Machine-learning estimates, not calculations

surrogate r2SCAN+rVV10 run on Ni2B(211)/BaS(100) stack (remark: this method failed a lab check: work of separation) finished: work of separation = 1.1 J/m²
surrogate r2SCAN+rVV10 run on Zr3O(0001)/Li(100) stack finished: work of separation = 1.7 J/m²
surrogate r2SCAN+rVV10 run on Mo(111)/AlSb(111)B stack (remark: this method failed a lab check: work of separation) finished: work of separation = 3.4 J/m²
surrogate r2SCAN+rVV10 run on Ni3Ge(111)/Co2MnSn(111) stack finished: work of separation = 3.9 J/m²